Estimates, from a fitted model

# ML-estimated average volume per atom [Å³/atom]; ML-estimated hardness H [HV]
K2WCl6, 26 116
ZrTe0.97Se0.03SO7, 14.5 423
Sr8CaCu4V3O24, 12.7 724
RbK2PrO2, 31 153
Sr2ZnH6, 12.3 377
Sm3GePO9, 12.7 807
ScYb, 32 53
Ga$_{2}$In$_{4}$Y, 23 205
F$_{3}$GeRb, 19.5 128
AgS$_{2}$Tm, 22 169
RhS$_{3}$Tb, 18.2 520
BC$_{3}$ClCsO$_{2}$, 18.4 304
Sr$_{2}$HoSb$_{0.95}$V$_{0.05}$Te$_{6}$, 33 151
MnTi4O2N8H4, 10.7 535
Ti$_{0.9}$Ta$_{0.1}$O$_{2}$ (I4$_{1}$/amd, #141), 11.2 757
Cu$_{2}$IrSn, 14.2 379